Estimates for ideal, clean interfaces

Al(110) with a ZrRu(100) overlayer | ML-predicted r2SCAN+rVV10 | work of separation: 4.66 J/m²
Mg2Sn(110) with a TbMg(110) overlayer | ML-predicted r2SCAN+rVV10 (remark: this method failed a lab check: work of separation) | work of separation: 1.51 J/m²
NbC(100) with a LaMg(110) overlayer | ML-predicted r2SCAN+rVV10 | work of separation: 2.13 J/m²
Pd4S(001) with a Nb3Ge(111) overlayer | ML-predicted r2SCAN+rVV10 | work of separation: 4.66 J/m²
TiAl(101) on NiSi2(110) (fluorite structure) | ML-predicted r2SCAN+rVV10 (remark: this method has passed no lab check, and failed one on pairs that react) | work of separation: 3.1 J/m²
Zr3O(10-11) with a Nb6C5(11-1) overlayer | ML-predicted r2SCAN+rVV10 | work of separation: 4.02 J/m²
LaBr3(10-10) with a body-centered cubic W(110) overlayer | ML-predicted r2SCAN+rVV10 (remark: this method failed a lab check: work of separation) | work of separation: 0.56 J/m²
K2PdCl4(001) with an InBr(010) overlayer | ML-predicted r2SCAN+rVV10 | work of separation: 0.29 J/m²